* kiddcreekite WSnCu6S8, nitrogen on the sulfur site: ML-DD-RSH-CAM (remark: further charges may be stable) (0/−1) level relative to the valence band maximum 1.09 eV
* orthorhombic perovskite-type LaScO3(001) covered by Sc(0001): ML-r2SCAN+rVV10 (remark: this method failed a lab check) ideal work of separation 2.13 J/m²
* AlAs/Si0.84375Ge0.15625 on GaAs(110): ML-HSE06+SOC (remark: this method failed a lab check) valence band offset of AlAs with respect to Si0.84375Ge0.15625 -0.61 eV
* Ta5Mo (Cmmm): ML-r²SCAN formation energy per atom -0.04 eV/atom
* ZnSrPF (P4/nmm), lithium on the zinc site: ML-HSE06 (remark: further charges may be stable) (+1/0) level relative to the valence band maximum 0.01 eV
* Al6Mg3Sr3Si2C4N18 (P-1), T/K = 300: ML-r²SCAN lattice thermal conductivity κ_pure of isotopically pure material 4.7 W/mK
* ZnNb3Hf (P4mm): ML-r²SCAN estimated band gap 0.00 eV
* crystalline Pt3W on amorphous HfO2 with 2 O/nm² between them: ML-r²SCAN (remark: a learned potential made the glass) unrelaxed W_sep 2.65 J/m²
* Zn2Pt7La3 (R-3m), neutral vacant zinc site, Zn-rich: ML-r²SCAN formation enthalpy 1.44 eV
* Al2O3/CuSi interface: ML-r²SCAN (remark: a learned potential made the glass) unrelaxed W_sep 1.20 J/m²
* BaAg3In (P-62c): ML-r²SCAN estimated band gap 0.00 eV
* amorphous MgSiTiAlOx (Mg:Si:Ti:Al = 66:19:8:7): ML-r²SCAN (remark: a learned potential made the glass) energy of formation per atom -2.94 eV/atom
* Mn3Si (Pmm2): ML-r²SCAN ρ(300 K) 57 micro-ohm cm
* FePO4 (P21/c), T/K = 300: ML-r2SCAN+U lattice thermal conductivity κ_pure of isotopically pure material 2.31 W/mK
* CuNi2Sb18Ir3 (R-3m): ML-r2SCAN+rVV10 estimated band gap 0.00 eV
* K2MnAs2O8 (P21/c): ML-r2SCAN+U bulk modulus K 41.9 GPa
* GdTlSeS (R3m): ML-r2SCAN and r2SCAN+rVV10 electronic part of the relative permittivity (εel) 7.19
* Ra2BiAsO6 (C2/m), (111) surface: ML-r2SCAN+rVV10 ionization energy 4.80 eV
* Al6Zr6N (Fd-3m): ML-r²SCAN mean linear CTE at 300 K 8.2 10⁻⁶/K
* bilayer of In2Te5: ML-r2SCAN+rVV10 (remark: this method failed a lab check) W_sep 0.283 J/m²
* amorphous AlGaO3 on InP: ML-r2SCAN with hybrid band edges (remark: a learned potential made the glass; this method failed a lab check) conduction band offset of AlGaO3 with respect to InP 1.48 eV
* Zn4Au3MgY2 (P-4m2): ML-r²SCAN formation energy per atom -0.53 eV/atom
* K dissolved in Ni at 900 K: ML-r²SCAN ΔG_seg (bulk → GB) -1.96 eV
* AuOF (R-3), chlorine on the oxygen site: ML-r2SCAN with HSE06 band edges (remark: further charges may be stable) (0/−1) level relative to the valence band maximum 3.07 eV